# Properties predicted by machine learning for known or invented materials

[ML-r²SCAN] Sm₃Pt₃Cl₇F₁₄ (P2₁/c, monoclinic): B0 = 36.8 GPa
[ML-r²SCAN] GeSr₂Sc₆Zr₆Sb₆S₃ (Pmmn, orthorhombic): B0 = 83 GPa